Output of a DFT surrogate for possibly hypothetical materials (not first-principles results):

Calculations on Ag2Cr2RhS6 (space group C2/m) with ML-HSE06 with spin–orbit coupling yield a valence-band hole effective mass of 1.89 m₀.
Calculations on amorphous Al55Hf23Y22 oxide with ML-r²SCAN+rVV10 (remark: a learned potential made the glass) yield a gravimetric density of 5.38 g/cm3.
With ML-r²SCAN, we obtain for a solid solution of titanium in tantalum at a temperature of 450 K a grain boundary segregation free energy of -0.41 eV.
Calculations on Pnma LaFeO3(100) on Cmcm Al2TiO5(011) with ML-r²SCAN+rVV10 (remark: this method failed a lab check) yield an ideal work of separation of 1.49 J/m².
Calculations on Fe5MoSi4 (space group #123) with ML-r²SCAN yield a free-carrier plasma frequency of 3.11 eV.
With ML-r²SCAN, we obtain for Co3Ga9Nd2 (space group #63) a free-carrier plasma frequency of 2.62 eV.
With ML-r²SCAN with HSE06 band edges, we obtain for nitrogen at the oxygen position in Sn3O4 (tritin tetroxide) (space group #135) (remark: further charges may be stable) a (0/-) charge transition level above the VBM of 0.60 eV.
With ML-r²SCAN+U, we obtain for O9Sc4V2 (space group #9) a valence-band hole effective mass of 18.5 m₀.
With ML-r²SCAN+rVV10 with HSE06 band edges, we obtain for Re on Ti's site in TiOS (space group P-6m2) (in the growth that favours it most) (remark: further charges may be stable) a defect formation energy at mid-gap of 0.64 eV.
With ML-r²SCAN+rVV10, we obtain for AlCsS3Sb2Se4 (space group #5) a valence-band hole effective mass of 1.90 m₀.
With ML-r²SCAN+U on a learned potential's paths, we obtain for O migration by the vacancy mechanism in MgMoO4 (space group P2/c) (charge: -2, path: the easiest) a migration barrier of 1.03 eV.
Calculations on the (100) surface of SnTe2As6Se8 (space group Pc) (from the bulk band edges) with ML-r²SCAN+rVV10 yield a VBM depth below vacuum of 5.15 eV.
With ML-r²SCAN, we obtain for MoNb6Zr (space group #65) a predicted band gap of 0.00 eV.
Calculations on a neutral vacant terbium site in GaLi6Tb2 (space group #12) (μ_Tb at the Tb-rich limit) with ML-r²SCAN yield a defect formation enthalpy ΔH_f of 1.71 eV.
Calculations on an AlN/InxGa1−xN (x = 0.0625) heterostructure (substrate: AlN(0001)) with ML-HSE06 with spin–orbit coupling (remark: this method failed a lab check) yield a conduction band step from AlN to In0.0625Ga0.9375N of -1.58 eV.
With ML-r²SCAN+U and HSE06, we obtain for MgNi2O4 (space group #66) a static dielectric constant ε_0 of 10.7.